| Formula | Symmetry | System | Method | Remark | Result |
|---|---|---|---|---|---|
| melt-quenched amorphous ZnO-In₂O₃-P₂O₅ (25 mol% In₂O₃ and 10.1 mol% P₂O₅, balance ZnO) | - | - | ML-r2SCAN+rVV10 | a learned potential made the glass | elastic modulus (E) 91 GPa |
| tetragonal ZrSiS(001) on tetragonal TeO₂(100) | - | - | ML-r2SCAN+rVV10 | this method failed a lab check | work of interfacial separation 0.26 J/m2 |
| In₀.₅Ga₀.₅As/AlAs₀.₁₂₅Sb₀.₈₇₅ interface on a (001) GaSb substrate | - | - | ML-HSE06+SOC | this method failed a lab check | conduction-band offset (second layer minus the first layer) 1.26 eV |
| CaTi₄O₈ | P1̄ | - | ML-r2SCAN+U | - | me* 3.5 m0 |
| Na₅Ca₂ | I4/mmm | (110) surface plane | ML-DFT (r2SCAN) | - | surface energy 0.30 J/m2 |
| amorphous Si50Sb10S40 | - | - | an ML model of a learned potential | - | specific mass 2.67 g/cm^3 |
| Be₃As₂ | P4₂/nmc | - | ML-r2SCANh | - | predicted band gap 1.34 eV |
| Na₃AgTe₄O₁₄ | R3̄m | - | ML-DFT (r2SCAN) | - | predicted band gap 0.50 eV |